These calculated values have been blurred a little, so none is exact

## monoclinic HfO2, substitutional Si on the Hf site next to an empty Hf lattice site
approximate HSE06 results
remark: Si_Hf–v_Hf(-4) may not be converged; Si_Hf–v_Hf can rearrange into a lower defect
transition level below conduction band (-3/-4): 4.38 eV

## α-Al2O3, La_Al substitution beside C replacing an O atom
approximate HSE06 results
remark: C_O–La_Al(-2) has rearranged away from the named sites
transition level below conduction band (-1/-2): 3.33 eV

## bixbyite Y2O3, H_i defect as a nearest neighbour of the H_i defect
approximate HSE06 results
distance of the 0/-2 level below the conduction band: 1.74 eV

## wurtzite GaN, Mn on Ga's site next to Sc on Ga's site
approximate HSE06 results
energy of the 0/-1 transition below the conduction band bottom: 1.63 eV

## B4 ZnO, Mg_Zn substitution paired with the Zn vacancy
approximate HSE06 results
charge transition level (+1/0) below the conduction band minimum: 2.06 eV

## quartz-type GeO2, 1NN complex of Si occupying one Ge site with P on the Ge sublattice
approximate HSE06 results
remark: P_Ge–Si_Ge(-1) has rearranged away from the named sites; the host may rearrange around P_Ge–Si_Ge(-1)
E_C − ε(+1/-1): 0.41 eV

## 4H-SiC, Ga at a Si site next to a F_i interstitial
approximate HSE06 results
E_C − ε(0/-2): 1.75 eV

## HfZrO4 (Pc), one Sr atom in place of a host Hf atom directly beside a single N atom replacing O, an ordered alloy
approximate HSE06 results
+2/+1 level below the conduction band minimum: 4.18 eV

## rhombohedral LaAlO3, vacancy of La next to a vacancy of O
approximate HSE06 results
depth of the +1/0 level below the CBM: 5.22 eV